Estimates, from a fitted model

# ML-estimated thermal conductivity κ [W/(cm K)]; ML-estimated bulk modulus [gigapascals]; ML-estimated characteristic Debye temperature [kelvins]
CsGa2Te5Ag3 | 0.00337, 25.2, 144
CuSbSeBr2 [Cmcm] | 0.0079, 28.2, 173
AgBiSe0.8Mo0.2O | 0.00484, 77, 188
Ga2Fe2CuS6 | 0.0298, 61, 305
Li10Zn3Ge4 | 0.105, 43.7, 415
BaHfSi2O7 | 0.0230, 111, 438
PrMg3N3 | 0.0464, 113, 547
La3FeO6 | 0.0303, 124, 386
Ce0.25Tb0.75 | 0.074, 34.9, 147
Rb4DyHf2P5S20 | 0.0075, 20.4, 209
Tb6VBi2 | 0.0136, 56, 188
Sr2ScWO6 | 0.0344, 161, 476
GePb2O4 [#19] | 0.0137, 36.5, 225
Ta2NiSe6 | 0.0427, 45.1, 194
Ce4CoS7 | 0.0133, 69, 278
In3Au5 | 0.448, 95, 153
Sr3FeHO4 | 0.0171, 78, 345
YMn4P12 | 0.068, 135, 666
SrLi2SnSe4 | 0.0142, 32.4, 219
Ag9Te6Bi | 0.00228, 46.8, 139
As4Se0.05Ta4.95 | 0.060, 138, 308
Zr0.9Hf0.1As1.58Se0.39 | 0.0415, 116, 347
VOsSb | 0.107, 159, 275
Ag4F13In3 | 0.0136, 64, 244